We used a machine-learned model to estimate what the named method would give for every value below; these are not calculations or measurements. Some random noise has been added.

With the estimated HSE06 functional, the binding energy (positive if they attract) (between neutral defects) for Te substituting for P next to Ta substituting for In in InP (indium phosphide) works out to about -0.1 eV.
Next is the Au_i defect at the interface of amorphous La0.8Si0.2O1.6 on Si(001) (remark: an idealized interface; a learned potential made the glass), where estimated r²SCAN puts the interface segregation energy (referenced to the dopant inside the semiconductor, negative if the best interface site attracts it) at about -1.3 eV.
The estimated r²SCAN result for the segregation energy (best interface site versus semiconductor bulk, negative values favour pile-up) of substitutional Sb in the interfacial region of HfN/SiGe(110) (remark: an idealized interface) is about -1.38 eV.
Here the interface segregation energy (lowest-energy interface site minus semiconductor bulk site) for the Au_i defect located at the Ge(110)/YSi boundary (remark: an idealized interface) is given by estimated r²SCAN as about -2.23 eV.
For reference, the estimated HSE06 association energy for neutral defects (energy cost of separating the pair) for vanadium on Ti's site next to interstitial B in rutile TiO2 (P42/mnm) is about -0.2 eV.
In the case of the Fe-Cl pair (Fe(i)–Cl(O)) in wurtzite ZnO (P6_3mc), the pair binding energy (neutral pair from neutral constituents, > 0 is attractive) from estimated HSE06 is about -0.8 eV.
The estimated r²SCAN result for the relaxed separation work of the interface between Pd(111) and ZrO2(001) (tetragonal zirconia type) containing Cl at 0.92 monolayer coverage (remark: not checked against measurements) is 0.4 J m⁻².
Within estimated r²SCAN, the segregation energy (best interface site versus semiconductor bulk, negative values favour pile-up) for the Mn interstitial at the interface between ScNiSi (relaxed from COD 1523283) and Si(111) (remark: an idealized interface) comes to -1.16 eV.
